Estimates from a network trained on simulations for materials that may not exist:

Within an ML model of a dielectric-dependent hybrid with spin–orbit coupling, the SrTiO3/Ba0.5Sr0.5Hf0.25Ti0.75O3 interface, coherently strained to (001)-oriented GdScO3 (remark: this method failed a lab check) is found to have a conduction-band offset (second layer minus the first layer) of -0.1 eV.
Within ML-r2SCAN, CaYClGa in P6_3mc is found to have a plasma energy ħω_p of 2.6 eV.